Surrogate-model predictions

[surrogate hybrid DFT (HSE06)] diamond-cubic Ge [Fd-3m], P on Ge's site next to interstitial Li (remark: shallow levels aren't counted): E_c − ε(2+/0) = 0.2 eV
[surrogate hybrid DFT (HSE06)] zinc(II) selenide, defect pair of a Ga atom occupying a Se lattice site and a Mg atom occupying a Zn lattice site: complex binding energy (isolated defects minus complex) for Fermi level at the conduction band minimum = 0.04 eV
[ML-predicted DFT (r2SCAN)] LiTaO3 [R3c], N migration by the interstitial mechanism, rhombohedral, charge +1: migration barrier = 1.28 eV
[ML-hybrid DFT (HSE06)] silicon, defect pair of substitutional S and a Ni interstitial defect: complex binding energy (isolated defects minus complex) for (S_Si–Ni_i)^2+ formed from S_Si^2+ + Ni_i^0 = 0.05 eV
[ML-hybrid DFT (HSE06)] indium(III) phosphide, defect pair of an O atom occupying a P lattice site and a Ti atom occupying an In lattice site: complex binding energy (isolated defects minus complex) for neutral pair from neutral constituents = 0.61 eV
[ML-hybrid DFT (HSE06)] InGaZnO4 [P2/m], Ga on Zn's site next to P on In's site, an ordered alloy (remark: shallow levels aren't counted): ε(3+/+) − E_v = 2.48 eV
[ML-predicted hybrid DFT (HSE06)] HfZrO4 [Pc], interstitial N next to interstitial O, an ordered alloy: complex binding energy (isolated defects minus complex) for (N_i–O_i)^+ formed from N_i^+ + O_i^0 = 0.98 eV
[estimated hybrid DFT (HSE06)] carbon [Fd-3m], defect pair of substitutional Ge and a F interstitial defect: complex binding energy (isolated defects minus complex) for neutral pair from neutral constituents = 0.41 eV
[ML-predicted hybrid DFT (HSE06)] h-boron nitride [P63/mmc], defect pair of a C atom occupying a B lattice site and a Zr atom occupying a B lattice site (remark: shallow levels aren't counted): ε(2+/+) − E_v = 2.41 eV
[surrogate hybrid DFT (HSE06)] m-zirconium dioxide, defect pair of a La atom occupying a Zr lattice site and a Te atom occupying an O lattice site: complex binding energy (isolated defects minus complex) for Fermi level at the host's own trapped hole's level = 0.87 eV
[ML-hybrid DFT (HSE06)] disilicon dinitride oxide [Cmc21], defect pair of a Sb atom occupying a Si lattice site and Si on the O site (remark: shallow levels aren't counted): ε(2+/+) − E_v = 0.82 eV
[surrogate hybrid DFT (HSE06)] tetragonal SrTiO3 [I4/mcm], Ga on Sr's site next to Mg on Ti's site: complex binding energy (isolated defects minus complex) for Fermi level in the middle of the gap = 0.2 eV
[surrogate hybrid DFT (HSE06)] o-hafnia [Pca21], defect pair of a Si atom occupying an O lattice site and a Be interstitial defect: complex binding energy (isolated defects minus complex) for (Si_O–Be_i)^0 formed from Si_O^2- + Be_i^2+ = 1.97 eV
[ML-DFT (r2SCAN)] titanium [P63/mmc], migration of the O_Ti–Va_Ti pair, hcp: migration barrier = 1.4 eV
[ML-predicted hybrid DFT (HSE06)] zinc-blende SiGe [F-43m], defect pair of a Be atom occupying a Si lattice site and a vacant Ge site, ordered alloy: complex binding energy (isolated defects minus complex) for (Be_Si–Va_Ge)^- formed from Be_Si^2- + Va_Ge^0 + h⁺ = 0.98 eV
[surrogate hybrid DFT (HSE06)] gallium(III) nitride, defect pair of a B atom occupying a Ga lattice site and a Ti atom occupying a Ga lattice site: complex binding energy (isolated defects minus complex) for neutral pair from neutral constituents = 0.15 eV
[ML-estimated DFT (r2SCAN)] silicon dioxide [P3221], H_i diffusion, α-quartz, singly positive: migration barrier = 0.49 eV
[ML-hybrid DFT (HSE06)] zinc-blende GaAs [F-43m], Ag on Ga's site next to O on As's site: complex binding energy (isolated defects minus complex) for neutral pair from neutral constituents = 2.04 eV
[surrogate hybrid DFT (HSE06)] cadmium telluride, defect pair of a P atom occupying a Te lattice site and a Sn atom occupying a Cd lattice site: complex binding energy (isolated defects minus complex) for (P_Te–Sn_Cd)^+ formed from P_Te^- + Sn_Cd^2+ = 0.96 eV
[ML-hybrid DFT (HSE06)] TiO2 [I41/amd], Sn migration by the interstitial mechanism, anatase, charge +2: migration barrier = 1.24 eV
[estimated hybrid DFT (HSE06)] zinc telluride, Sn_i diffusion, doubly positive: migration barrier = 1.07 eV
[estimated hybrid DFT (HSE06)] gallium(III) phosphide, defect pair of an Al atom occupying a Ga lattice site and a Be atom occupying a Ga lattice site: complex binding energy (isolated defects minus complex) for (Al_Ga–Be_Ga)^- formed from Al_Ga^0 + Be_Ga^- = 0.01 eV
[ML-hybrid DFT (HSE06)] aluminum nitride, defect pair of an As atom occupying a N lattice site and a B atom occupying an Al lattice site (remark: shallow levels aren't counted): ε(4+/3+) − E_v = 0.28 eV
[ML-predicted hybrid DFT (HSE06)] CaF2 [Fm-3m], Br on F's site next to Ti on Ca's site: complex binding energy (isolated defects minus complex) for Fermi level in the middle of the gap = 0.88 eV
[estimated hybrid DFT (HSE06)] α-quartz GeO2 [P3121], Zr on Ge's site next to Zr on Ge's site: complex binding energy (isolated defects minus complex) for (Zr_Ge–Zr_Ge)^0 formed from Zr_Ge^0 + Zr_Ge^0 = -0.01 eV
[surrogate hybrid DFT (HSE06)] magnesia, defect pair of a Na atom occupying a Mg lattice site and a Mn interstitial defect: complex binding energy (isolated defects minus complex) for (Na_Mg–Mn_i)^3+ formed from Na_Mg^- + Mn_i^4+ = 1.99 eV
[surrogate hybrid DFT (HSE06)] bixbyite indium(III) oxide [Ia-3], defect pair of a C atom occupying an O lattice site and a Lu atom occupying an In lattice site: complex binding energy (isolated defects minus complex) for (C_O–Lu_In)^2+ formed from C_O^2+ + Lu_In^0 = -0.19 eV
[estimated hybrid DFT (HSE06)] rhombohedral LAO [R-3c], defect pair of a F atom occupying an O lattice site and La on the O site: complex binding energy (isolated defects minus complex) for (F_O–La_O)^+ formed from F_O^+ + La_O^0 = 0.43 eV
[ML-predicted hybrid DFT (HSE06)] C-type yttria, defect pair of a Sn atom occupying an Y lattice site and a Te atom occupying an O lattice site: complex binding energy (isolated defects minus complex) for (Sn_Y–Te_O)^5+ formed from Sn_Y^+ + Te_O^4+ = -0.37 eV
[ML-estimated hybrid DFT (HSE06)] ZrSiO4 [I41/amd], Re on Zr's site next to interstitial Cl: complex binding energy (isolated defects minus complex) for (Re_Zr–Cl_i)^3+ formed from Re_Zr^2+ + Cl_i^+ = -0.44 eV
[ML-predicted DFT (r2SCAN)] Ga2O3 [C2/m], He migration by the interstitial mechanism, β-phase, charge +2: migration barrier = 0.91 eV
[ML-predicted hybrid DFT (HSE06)] silicon carbide [P63mc], migration of the S_Si–Va_Si pair, 4H, singly negative: migration barrier = 4.76 eV